Formula	Space group	Method	Remark	Result
PbY3Zr3SbO14	P3121	ML-HSE06	-	estimated energy gap 4.23 eV
Co2MgTe3	Cm	ML-r²SCAN	-	modulus of rigidity 14.6 GPa
As2Te3 (diarsenic tritelluride)	P21/c	ML-r2SCAN and r2SCAN+rVV10	-	εs 18.9
DyAsO4 (dysprosium orthoarsenate)	I41/amd	ML-r²SCAN	-	ion-clamped dielectric constant (r²SCAN) 3.35
Ba2Sb2TcO9	P-1	ML-r²SCAN	without LO-TO splitting	highest phonon wavenumber at q = 0 (without LO–TO splitting) 758 1/cm
AlNaO8Se2	C2/m	ML-r2SCAN+U	-	formation energy from the elements -1.53 eV atom⁻¹
glassy Zr21.5La8.5Ta4.1O65.9	-	ML-r2SCAN+rVV10	a learned potential made the glass	E-modulus 116 GPa
amorphous Ba41Bi34Si14Hf11 oxide	-	ML-r²SCAN	a learned potential made the glass	zero-frequency dielectric constant 15.0